orthorhombic Sc2Ga5Re3Si2Pd2 [Immm] was studied in ML-r2SCAN, where its formation energy equals -0.51 eV/atom.

Within ML-r²SCAN and r²SCAN+rVV10, monoclinic CsLiBr2 [C2/c] is found to have a static dielectric constant of 6.16.

orthorhombic Mg3ZnO4 [Pmn21] (T = 300 K) was studied in ML-r²SCAN+rVV10, where its isotopically pure lattice thermal conductivity equals 35 W/(m K).

Within ML-r²SCAN+rVV10, the (111) face of orthorhombic Al3V3SnGeIr8 [Pbam] is found to have a surface energy of 2.39 J/m2.